Estimates, from a fitted model

# ML-estimated elastic stiffness c_12 [GPa]; ML-estimated formation enthalpy [eV/atom]; ML-estimated average atomic volume [Å³]
DyV0.96P0.04O4: 52 -3.18 13.36
Zr0.3Ti0.7C0.91: 111 -1.00 11.46
TlZnF3: 56 -2.32 14.24
HgP2PbS7: 15.8 -0.37 23.1
Pd0.09Rh0.91: 151 0.01 13.88
SbBNi: 91 -0.12 13.90
NiCu3Ba6F20: 42.1 -3.32 14.62
SrIr1.98Rh0.02 [Fd-3m]: 113 -0.27 19.05
NaGa4P3O14: 57 -2.45 12.01
Fe0.45Mn0.55: 85 -0.03 12.16
Dy2Co3Ge3: 69 -0.65 16.38
GaCo3: 157 -0.17 11.72
Zn2Au4Nd: 95 -0.52 18.30
Au5K3: 31.5 -0.29 25.9
InZr: 72 -0.44 21.9
NdIO [P4/nmm]: 30.6 -2.98 25.3
Ti0.9V0.1: 87 -0.01 17.20
Mg3Ga2Si3O12: 110 -2.97 9.68
Nb0.42Mo0.58: 152 -0.12 16.44
barium nitride: 24.6 -0.67 27.6
CrONi: 111 -1.14 10.64
NaCdF3 [Pm-3m]: 37.4 -2.60 14.16
Rb1.44Mn5.1Ti2.9O16 [I4/m]: 76 -2.44 12.18
Ag0.97Au0.03: 92 0.00 17.07